Estimates, from a fitted model

Columns: ML-estimated band gap [eV]; ML-estimated volume per atom V₀ [Å³]; ML-estimated bulk modulus [gigapascals]
Rb₃BiBr₃Cl₃ = 2.9 36 14
Li₂Al₂SnS₆ = 3.2 21 31
Ba₂YB₂ClO₆ = 5.5 15.9 71
BiI₀.₉Br₀.₁O = 1.7 24 37
YTlS2 = 2.1 26 48
Sr₁.₆Ca₀.₄MgAsP = 1.6 27 46
CsAlSe₂ = 3.7 34 16
NaPr₂SiO₆ = 5.2 12.9 120
Nd₂Zr₁.₇₅Ti₀.₂₅O₇ = 4.2 13.6 170
KCd₂SbSe₄ = 1.8 29 23
P2₁/c Mg₀.₈Ni₀.₂Ti₂P₂O₁₀ = 3.0 11.6 100
Cmc2₁ Ba₂NbN₃ = 2.3 20 68
SrLuCuTe₂.₉Se₀.₁ = 1.3 28 41
BaBiBrO2 = 3.5 23 40
Fd3̄m MnBa(FeO₂)₄ = 1.6 12.9 130
VH₄P₀.₆N₀.₄O₃ = 2.6 9.1 43
Cu₀.₉Ca₀.₁O = 1.2 10.8 140
Ag₆VTe₅Br = 0.68 27 35
R3̄m RbYSe₂ = 3.2 30 39
Li₁₅Ta₂N₆Cl₇ = 3.4 13.6 46
P42/nbc NaY(Mo2O5)2 = 1.2 12.0 150
In₂Bi₃S₇I = 1.6 25 36
Li₁.₈₄Na₀.₁₆ZrTeO₆ = 4.1 10.8 130
Al2MoO14Sr8 = 3.2 14.4 100